Estimates from a network trained on simulations for possibly hypothetical materials (not first-principles results)

Calculations on orthorhombic Cs₂GaH₃O₄ [Ibam, orthorhombic] with ML-r2SCAN shifted to the HSE06 gap yield an Abbe coefficient of 54.8.

With ML-r2SCAN shifted to the HSE06 gap, we obtain for monoclinic CdO₄Se [C2/m, monoclinic] an Abbe coefficient of 40.3.

With ML-r2SCAN shifted to the HSE06 gap, we obtain for cubic AlGaO₆Y₂ [Pm3̄m, cubic] an Abbe coefficient of 48.4.

Calculations on CoGa2F6Cl2 [C2/m] with ML-r2SCAN+U+rVV10 shifted to the HSE06 gap yield an Abbe coefficient of 54.0.

With ML-r2SCAN shifted to the HSE06 gap, we obtain for monoclinic CrF₄K [C2/c, monoclinic] an Abbe coefficient of 68.

Calculations on monoclinic Mg₃Mn₂O₆ [P2/c, monoclinic] with ML-r2SCAN with independent particles and HSE06's gap yield an Abbe coefficient of 18.5.

With ML-r2SCAN+rVV10 shifted to the HSE06 gap, we obtain for triclinic C₁₄H₉MnO₇ [P1̄, triclinic] an Abbe coefficient of 18.3.

Calculations on monoclinic Li₃O₉Rb₄Sr₃Ta [Cc, monoclinic] with ML-r2SCAN+rVV10 shifted to the HSE06 gap yield an Abbe coefficient of 37.6.

With ML-r2SCAN shifted to the HSE06 gap, we obtain for tetragonal GdO₁₇P₂Pb₃Ta₃ [P4̄2m, tetragonal] an Abbe coefficient of 31.3.

With ML-r2SCAN+rVV10 shifted to the HSE06 gap, we obtain for monoclinic C₈H₁₂Cl₂Zr [C2/c, monoclinic] an Abbe coefficient of 21.7.

With ML-r2SCAN shifted to the HSE06 gap, we obtain for rhombohedral CaNb₂O₁₁P₂ [R3̄m, rhombohedral] an Abbe coefficient of 19.0.

With ML-r2SCAN+U shifted to the HSE06 gap, we obtain for monoclinic FeMnNa₂O₈P₂ [P2₁/c, monoclinic] an Abbe coefficient of 53.3.

Calculations on orthorhombic F₂HfMgO₂ [Cmmm, orthorhombic] with ML-r2SCAN shifted to the HSE06 gap yield an Abbe coefficient of 59.4.

Calculations on monoclinic Mo₈SSe₇Te₈ [P2/c, monoclinic] with ML-r2SCAN+rVV10 shifted to the HSE06 gap yield an Abbe coefficient of 8.1.

With ML-r2SCAN shifted to the HSE06 gap, we obtain for monoclinic B₄O₈Te [C2/c, monoclinic] an Abbe coefficient of 42.8.

With ML-r2SCAN+U shifted to the HSE06 gap, we obtain for monoclinic CoMn₂O₈P₂ [P2₁, monoclinic] an Abbe coefficient of 46.6.